ML estimates for known or invented materials (not simulated directly)

With ML-r2SCAN meta-GGA, we obtain for Sr2GaTiO6 (I4/mmm) an interband ε2 at 1.25 eV of 0.72. With ML-r2SCAN meta-GGA, we obtain for Ba4AgBi (P-3m1) an interband ε2 at 1.25 eV of 11.6. With ML-r2SCAN meta-GGA, we obtain for ThZn5InCu3Ir (R3m) an interband ε2 at 1.25 eV of 36.5. With ML-r2SCAN meta-GGA, we obtain for CaMg3AgSn3Au4 (P-3m1) an interband ε2 at 1.25 eV of 25.0. Calculations on La5SeS4 (R-3m) with ML-r2SCAN meta-GGA yield an interband ε2 at 1.25 eV of 1.87. With ML-r2SCAN+rVV10, we obtain for AgMgSn2Te4 (P2/m) an interband ε2 at 1.25 eV of 8.2. With ML-r2SCAN meta-GGA, we obtain for Sc2OCrAl (Imm2) an interband ε2 at 1.25 eV of 22.3. Calculations on Rh2MgSc4Ag3 (P-4m2) with ML-r2SCAN meta-GGA yield an interband ε2 at 1.25 eV of 17.4. With ML-r2SCAN meta-GGA, we obtain for Lu3Ag2Zn2 (I4/mmm) an interband ε2 at 1.25 eV of 22.9. Calculations on YRuSbF (P4/nmm) with ML-r2SCAN meta-GGA yield an interband ε2 at 1.25 eV of 8.1. Calculations on CrNi6Al (P4/mmm) with ML-r2SCAN meta-GGA yield an interband ε2 at 1.25 eV of 55.9. With ML-r2SCAN meta-GGA, we obtain for Y2Au3In6 (P-62m) an interband ε2 at 1.25 eV of 31.7. Calculations on YPdPt2Si2 (P-3m1) with ML-r2SCAN meta-GGA yield an interband ε2 at 1.25 eV of 23.2. With ML-r2SCAN+rVV10, we obtain for Y4AgOSe2 (P2/m) an interband ε2 at 1.25 eV of 16.2. With ML-r2SCAN meta-GGA, we obtain for Hf2Ti4Mn9Al3C7 (I4mm) an interband ε2 at 1.25 eV of 29.4. With ML-r2SCAN meta-GGA, we obtain for La2NiGe (P21/m) an interband ε2 at 1.25 eV of 24.0. Calculations on Co6Si3Sn3Ru5 (Pbcn) with ML-r2SCAN meta-GGA yield an interband ε2 at 1.25 eV of 31.6. Calculations on Fe4GaSn (C2/m) with ML-r2SCAN meta-GGA yield an interband ε2 at 1.25 eV of 21.3. With ML-r2SCAN meta-GGA, we obtain for As2Cu6Sn (Cm) an interband ε2 at 1.25 eV of 30.9. With ML-r2SCAN meta-GGA, we obtain for Er3Ni15Ag2Ge5Pt10 (P-1) an interband ε2 at 1.25 eV of 37.1. Calculations on Ti6ZnSn2 (P-62m) with ML-r2SCAN meta-GGA yield an interband ε2 at 1.25 eV of 31.2. Calculations on Ca2MgPt2 (Immm) with ML-r2SCAN meta-GGA yield an interband ε2 at 1.25 eV of 13.9. Calculations on NiPdSc2 (P-1) with ML-r2SCAN meta-GGA yield an interband ε2 at 1.25 eV of 22.3. Calculations on LaScTcIrN2 (Cm) with ML-r2SCAN meta-GGA yield an interband ε2 at 1.25 eV of 23.7. With ML-r2SCAN meta-GGA, we obtain for SrPtAu (Imma) an interband ε2 at 1.25 eV of 37.8. Calculations on BaCuSn (Pnma) with ML-r2SCAN meta-GGA yield an interband ε2 at 1.25 eV of 14.8. Calculations on Sc6Al2O (Fm-3m) with ML-r2SCAN meta-GGA yield an interband ε2 at 1.25 eV of 26.6. Calculations on Ti6CoIr (I4/mmm) with ML-r2SCAN meta-GGA yield an interband ε2 at 1.25 eV of 31.4. With ML-r2SCAN+U, we obtain for Ba2NiInO6 (Fm-3m) an interband ε2 at 1.25 eV of 5.54. With ML-r2SCAN meta-GGA, we obtain for Hf3ZrCo (Cmmm) an interband ε2 at 1.25 eV of 31.9. Calculations on Bi8Rh8O27 (R3m) with ML-r2SCAN meta-GGA yield an interband ε2 at 1.25 eV of 4.16. Calculations on La4TePSe2 (P2/m) with ML-r2SCAN+rVV10 yield an interband ε2 at 1.25 eV of 4.19.